A fitted model's guesses for possibly hypothetical materials.

With ML-HSE, we obtain for Ti_Zr in ZrO2 (zirconium dioxide) [P2_1/c] (remark: further charges may be stable) a (0/1−) CTL above the VBM of 3.81 eV. Calculations on N_i in InN (indium nitride) [P6_3mc] with ML-r2SCAN+rVV10 with HSE06 band edges (remark: further charges may be stable) yield a (0/1−) CTL above the VBM of 1.14 eV. With ML-HSE, we obtain for Ti_Ta in TaCoSr2O6 [Fm-3m] (remark: further charges may be stable) a (0/1−) CTL above the VBM of 0.68 eV. Calculations on Mg vacancy in Mg3ZnS4 [P-4m2] with ML-HSE (remark: further charges may be stable) yield a (0/1−) CTL above the VBM of 1.54 eV. Calculations on V_Zn in GaZn2AlS5 [Imma] with ML-HSE (remark: further charges may be stable) yield a (0/1−) CTL above the VBM of 0.68 eV. Calculations on Mn_La in LaScO3 (lanthanum scandate) [Ibca] with ML-HSE (remark: further charges may be stable) yield a (0/1−) CTL above the VBM of 2.24 eV. Calculations on Mg_Sb in Bi3SbAs2 [Cmc2_1] with ML-HSE (remark: further charges may be stable) yield a (0/1−) CTL above the VBM of 0.01 eV. Calculations on V_Zn in Zn7Hg5S12 [C2] with ML-HSE (remark: further charges may be stable) yield a (0/1−) CTL above the VBM of 0.71 eV.